Surrogate-model predictions

Formula, Functional, Remark, Work of separation [J/m²]
P63/mmc Sr(0001) on Fm-3m Li2Se(111), ML-estimated r2SCAN+rVV10, this method failed a lab check: work of separation, 0.58
Si-terminated caesium chloride-type RuSi(111)/La(001) interface, ML-estimated r2SCAN+rVV10, "this method has passed no lab check, and failed one on pairs that react", 3.47
TiO₂(101) [I4₁/amd] on cubic Cs₂PbCl₆(110), ML-estimated r2SCAN+rVV10, -, 0.32
cubic LaPb₃(111) on orthorhombic SrGa₂Te₄(010), ML-estimated r2SCAN+rVV10, this method failed a lab check: work of separation, 0.63
orthorhombic HfTe₅(021) on cubic antiperovskite Ca₃PN(110), ML-estimated r2SCAN+rVV10, this method failed a lab check: work of separation, 0.82
orthorhombic Zr₂Se(010) on tetragonal NbAs(101), ML-estimated r2SCAN+rVV10, -, 3.34
tetragonal CoSn₂(101) on tetragonal ZrS(001), ML-estimated r2SCAN+rVV10, -, 0.56
bcc Mo(100) on tetragonal TaO₂(110), ML-estimated r2SCAN+rVV10, -, 2.57
wurtzite-stannite Cu₂MgSiSe₄(010) on β-FeSi₂(110), ML-estimated r2SCAN+rVV10, -, 1.1
cubic YB₆(110) on tetragonal PbTiO₃(100), ML-estimated r2SCAN+rVV10, this method failed a lab check: work of separation, 2.08
MAX-phase Zr₂InN(0001) on C40 NbGe₂(101̄0), ML-estimated r2SCAN+rVV10, -, 3.5
cubic PtAl(110) on fluorite CaF₂(110), ML-estimated r2SCAN+rVV10, this method failed a lab check: work of separation, 1.07
P21/m Ir4Si5(001) on Pnma CaZrO3(010), ML-estimated r2SCAN+rVV10, this method failed a lab check: work of separation, 1.77
antiperovskite Sr₃BiN(110) on tetragonal CdZnTe₂(112) [zincblende (110)], ML-estimated r2SCAN+rVV10, -, 0.7
Pm-3m NdCd(100) on P6/mmm LaGa2(0001), ML-estimated r2SCAN+rVV10, -, 2.58
Fm-3m Au(111) on Pm-3m YPd3(111), ML-estimated r2SCAN+rVV10, -, 2.99
Fm-3m LiI(110) on I-42d CuInSe2(110), ML-estimated r2SCAN+rVV10, -, 0.56
fcc Rh(111) on tetragonal SrWO₄(001), ML-estimated r2SCAN+rVV10, this method failed a lab check: work of separation, 0.87
fcc Rh(100) on tetragonal Nb₄O₅(100), ML-estimated r2SCAN+rVV10, -, 4.62
Pm-3m MgAu(100) on R-3m Bi(01-12), ML-estimated r2SCAN+rVV10, -, 1.42
β-Mo₂N(100) on orthorhombic MoP₂(111), ML-estimated r2SCAN+rVV10, -, 3.1
δ-NbN(100) on rhombohedral Ca₂PI(0001), ML-estimated r2SCAN+rVV10, this method failed a lab check: work of separation, 0.36
hexagonal Zr(101̄1) on NaTl-type LiGa(111), ML-estimated r2SCAN+rVV10, -, 2.04
anti-ThCr2Si2-type Gd₂BiO₂(103) on orthorhombic Pd₃S(111), ML-estimated r2SCAN+rVV10, -, 2.12